{"compound": "film of ZnSnSb2(101) on SrMg2Sb2(0001)", "method": "ML-r2SCAN+rVV10 with HSE06 band edges", "valence band step from SrMg2Sb2 to ZnSnSb2 [eV]": 0.3}
{"compound": "amorphous Ir42Nb58", "method": "ML-DFT-r2SCAN", "remark": "a learned potential made the glass", "density [g/cc]": 12.9}
{"compound": "FeNbO4", "space_group": "C2/m, #12", "method": "ML-r2SCAN+U", "static k value": 20}
{"compound": "black As", "system": "dilute solid solution of scandium", "method": "ML-r2SCAN+rVV10", "solution energy E_sol (elemental solute reference) [eV]": -1.5}
{"compound": "interface of In0.625Al0.375As0.9375Sb0.0625 with InP, coherently strained to (001)-oriented GaAs0.5Sb0.5", "method": "ML-HSE06 + spin-orbit coupling", "remark": "this method failed a lab check", "valence band step from InP to In0.625Al0.375As0.9375Sb0.0625 [eV]": 0.4}
{"compound": "Li2In2GeSe6", "space_group": "Cc, #9", "method": "ML-DFT-r2SCAN", "remark": "without LO-TO splitting", "highest phonon wavenumber at q = 0 (without LO–TO splitting) [cm⁻¹]": 350}
{"compound": "Gd2AlGaO6", "space_group": "C2", "method": "ML-r2SCAN+rVV10", "remark": "without LO-TO splitting", "highest phonon wavenumber at q = 0 (without LO–TO splitting) [cm⁻¹]": 713}
{"compound": "amorphous Ta37Hf29Fe19Ti15 oxide", "method": "ML-r2SCAN+rVV10", "remark": "a learned potential made the glass", "energy of formation [eV atom⁻¹]": -3.1}
{"compound": "monolayer ZrSe3 on 1T-TaS2", "method": "ML-r2SCAN+rVV10 with HSE06 band edges", "remark": "this method failed a lab check", "Schottky barrier to the conduction band [eV]": 0.6}
{"compound": "Ac(CN2)Br", "space_group": "P2_1/m, #11", "method": "ML-DFT-r2SCAN", "static k value": 12}
{"compound": "amorphous Ta0.62Hf0.19Al0.19O2.215", "method": "ML-r2SCAN+rVV10", "remark": "a learned potential made the glass", "energy of formation [eV atom⁻¹]": -3.2}
{"compound": "Sc3B4", "space_group": "Immm, #71", "method": "ML-DFT-r2SCAN", "orientation-averaged linear expansion coefficient α(300 K) [ppm/K]": 7}
{"compound": "a-SiO2/a-HfO2 heterostructure with a ternary oxide interlayer of 75 cation% Th and 25 cation% In", "method": "ML-DFT-r2SCAN", "remark": "a learned potential made the glass; this method failed a lab check; the HfO2 is largely crystalline", "Vth shift [V]": -0.30}
{"compound": "amorphous As17Ge22S61", "method": "ML-r2SCAN+rVV10", "remark": "a learned potential made the glass", "energy of formation [eV atom⁻¹]": -0.2}
{"compound": "SrCuInF7", "space_group": "C2/c", "method": "ML-DFT-r2SCAN", "bulk modulus [GPa]": 64}
{"compound": "La2FePdC", "space_group": "P4/mmm, #123", "method": "ML-DFT-r2SCAN", "shear modulus μ [GPa]": 37}
{"compound": "double-layer HfNCl", "method": "ML-r2SCAN+rVV10", "remark": "this method failed a lab check", "reversible work of separation per unit interface area [J/m²]": 0.25}
{"compound": "type K Eu2Si2O7", "method": "ML-DFT-r2SCAN", "mh* [m_e]": 7}
{"compound": "Ba2BiF", "space_group": "Cmcm, #63", "method": "ML-DFT-r2SCAN", "ΔHf [eV atom⁻¹]": -2.3}
{"compound": "NaSb2 (331) surface", "space_group": "Fd-3m, #227", "method": "ML-r2SCAN+rVV10", "WF [eV]": 3.7}
{"compound": "R3c BaB2O4(11-20) on R-3m Bi2Te3(0001)", "method": "ML-r2SCAN+rVV10", "remark": "this method failed a lab check", "work of separation (WoS) [J/m²]": 0.3}
{"compound": "VO(PO4)", "space_group": "P4/n, #85", "system": "point defect Li_{i}", "method": "ML-r2SCAN+rVV10 with HSE06 band edges", "remark": "further charges may be stable", "trap level Et − Ev (1+/0) [eV]": 2.2}
{"compound": "IrGa contact to InAlAs2(001)", "method": "ML-r2SCAN with HSE06 band edges", "remark": "this method failed a lab check", "Schottky barrier to the conduction band [eV]": 0.6}
{"compound": "KSb2(PO4)(SO4)2", "space_group": "P-1, #2", "method": "ML-DFT-r2SCAN", "shear modulus μ [GPa]": 17}
{"compound": "amorphous Al0.9Hf0.1O1.55 on 4H-SiC", "method": "ML-r2SCAN with hybrid band edges", "remark": "a learned potential made the glass; this method failed a lab check", "electron tunneling barrier [eV]": 1.1}
{"compound": "SrAu7Zn5", "space_group": "Imm2, #44", "method": "ML-DFT-r2SCAN", "unscreened plasma frequency [eV]": 5.4}
{"compound": "BeZn3Sn2N8", "space_group": "I-4, #82", "method": "ML-DFT-HSE06", "electronic dielectric constant": 5.7}
{"compound": "Sr3Au11", "space_group": "Immm", "system": "Au and Sr on each other's sites, charge: 0", "method": "ML-DFT-r2SCAN", "site-exchange energy for two neighboring atoms [eV]": 1.9}
{"compound": "Y7RhS5 (11-1) surface", "space_group": "P1, #1", "method": "ML-DFT-r2SCAN", "specific surface energy [J/m²]": 0.9}
{"compound": "ordered ZnTe0.2Se0.8", "space_group": "I-4m2, #119", "method": "ML-DFT-r2SCAN", "electronic dielectric constant": 6.7}
{"compound": "SiC(110) (zinc blende type)/Re(0001) interface", "method": "ML-r2SCAN+rVV10 with HSE06 band edges", "Schottky barrier to the conduction band [eV]": 0.6}
{"compound": "MgAl4Sb4O", "space_group": "R3m", "system": "(11-20) surface, from the bulk band edges", "method": "ML-DFT-HSE06", "ionization potential (IP) [eV]": 5.0}